Surrogate-model predictions

α-quartz germanium oxide (P3121), copper-hafnium pair (Cu_{Ge}–Hf_{Ge})
functional: ML-estimated DFT-HSE06
binding energy (positive if they attract) (Cu_Ge(-1) + Hf_Ge(0) → Cu_Ge–Hf_Ge(-1)): 0.63 eV

wurtzite gallium(III) nitride (P63mc), vacancy-chromium pair (Va_{N}–Cr_{i})
functional: ML-DFT-HSE06
binding energy (positive if they attract) (Fermi level at mid-gap): 0.71 eV

cubic scandium(III) oxide, sulfur-hydrogen pair (S_{O}–H_{i})
functional: surrogate DFT-HSE06
binding energy (positive if they attract) (S_O(+2) + H_i(+1) → S_O–H_i(+3)): -0.13 eV

monoclinic ZrO2 (P21/c), C on Zr's site next to Zn on Zr's site
functional: ML-predicted DFT-HSE06
remark: shallow levels aren't counted
transition level above valence band (+1/0): 0.84 eV

cubic diamond (carbon), magnesium-oxygen pair (Mg_{C}–O_{i})
functional: ML-DFT-HSE06
remark: shallow levels aren't counted
transition level below conduction band (+1/0): 4.09 eV

HfZrO4 (hafnium zirconate) (Pc), gallium-oxygen pair (Ga_{Zr}–O_{i}), chemically ordered alloy
functional: ML-DFT-HSE06
binding energy (positive if they attract) (Ga_Zr(-1) + O_i(+2) → Ga_Zr–O_i(+1)): 1.12 eV

monoclinic gallia, silicon-chlorine pair (Si_{Ga}–Cl_{i})
functional: ML-predicted DFT-HSE06
binding energy (positive if they attract) (Si_Ga(+1) + Cl_i(0) → Si_Ga–Cl_i(+1)): 0.01 eV

zircon (ZrSiO4), hafnium-sodium pair (Hf_{Si}–Na_{Si})
functional: surrogate DFT-HSE06
binding energy (positive if they attract) (Hf_Si(0) + Na_Si(+2) → Hf_Si–Na_Si(+2)): 0.26 eV

wurtzite aluminium nitride, migration of the As_{Al}–Va_{Al} pair, singly negative
functional: ML-DFT-HSE06
migration barrier: 3.16 eV

zinc blende gallium(III) arsenide, lithium-silicon pair (Li_{Ga}–Si_{Ga})
functional: ML-estimated DFT-HSE06
binding energy (positive if they attract) (Li_Ga(-2) + Si_Ga(+1) → Li_Ga–Si_Ga(-1)): 0.63 eV

fcc platinum, migration of the Ge_{Pt}–Va_{Pt} pair
functional: ML-DFT-r2SCAN
migration barrier: 0.89 eV

monoclinic hafnium dioxide (P21/c), indium-hafnium pair (In_{Hf}–Hf_{i})
functional: ML-estimated DFT-HSE06
binding energy (positive if they attract) (Fermi level at mid-gap): 1.51 eV

cubic boron monoarsenide (F-43m), fluorine-tin pair (F_{As}–Sn_{B})
functional: surrogate DFT-HSE06
binding energy (positive if they attract) (F_As(-1) + Sn_B(+1) → F_As–Sn_B(0)): 2.26 eV

sinoite (disilicon dinitride oxide), nitrogen-oxygen pair (N_{O}–O_{i})
functional: ML-DFT-HSE06
binding energy (positive if they attract) (N_O(-1) + O_i(-2) → N_O–O_i(-3)): -1.05 eV

4H-carborundum, arsenic hopping between interstitial positions, net charge 0
functional: estimated DFT-r2SCAN
migration barrier: 1.76 eV

alpha-quartz silicon dioxide (P3221), niobium-potassium pair (Nb_{Si}–K_{i})
functional: estimated DFT-HSE06
remark: shallow levels aren't counted
transition level above valence band (+2/+1): 3.5 eV